Predictions of a model fitted to DFT for possibly hypothetical materials (not first-principles results).

According to ML-HSE06, Hf5Ti3As3P2Pt2 in Pnma has an estimated band gap E_g of 0.00 eV.
At the ML-r2SCAN+rVV10 level, amorphous Hf0.82Ge0.18OxNy (N/(N+O) = 0.5) (remark: a learned potential made the glass) shows a gravimetric density of 9.24 g/cm^3.
At the ML-r2SCAN with HSE06 band edges level, O-site As in Zn2MoO4(TeO3) in P2_1 (in the growth that favours it most) (remark: further charges may be stable) shows a formation energy (E_F = E_g/2) of 3.79 eV.
According to ML-r2SCAN+rVV10, an AgInTe2(001)/ZnSe(110) stack (remark: this method failed a lab check) has a separation work of 0.30 J/m2.
At the ML-r2SCAN level, TlCu3ZnS3 in Pmm2 shows a m_e* of 0.40 m_e.
According to ML-r2SCAN, a neutral C vacancy in Co3ScC in Pm-3m (C-rich) has a ΔE_f of 0.31 eV.
At the ML-r2SCAN level, AcLaAu2O4 in P63/mmc shows a Tr(κ_L)/3 of the isotopically pure material at room temperature (BTE, r2SCAN functional) of 5.7 W/mK.
According to ML-r2SCAN, InOsO4 in P-42_1m (remark: without LO-TO splitting) has a top zone-centre optical mode of 788 1/cm.
According to ML-r2SCAN+rVV10 with HSE06 band edges, Fm-3m BaTe(100) on P42/mnm SnO2(110), fit 2 has a ΔE_v (BaTe relative to SnO2) of 2.71 eV.
According to ML-r2SCAN, the (001) surface of La3V2C6 in I4/mmm has a workfunction of 2.01 eV.
According to ML-r2SCAN, RhTi on amorphous ZrO2 (remark: a learned potential made the glass; this method failed a lab check) has a metal gate effective work function of 3.95 eV.
At the ML-r2SCAN level, Cs2Cr3Se4 in Cm shows a compression modulus of 22.5 GPa.
At the ML-r2SCAN level, the TaWNbAl(211) surface in Pmmm shows an E_surf of 2.55 J/m2.
According to an ML model of a dielectric-dependent hybrid+SOC, PbHf0.25Ti0.75O3/Ba0.5Pb0.5HfO3 on SrTiO3(001) (remark: this method failed a lab check) has a ΔE_c (Ba0.5Pb0.5HfO3 relative to PbHf0.25Ti0.75O3) of 0.98 eV.
At the ML-r2SCAN level, the LaNdPd3(131) surface in Cmc2_1 shows an E_surf of 1.05 J/m2.
According to ML-r2SCAN+rVV10 with HSE06 band edges, Fm-3m CdO(100) on R-3m Bi2Se3(0001) has a ΔE_v (CdO relative to Bi2Se3) of 0.16 eV.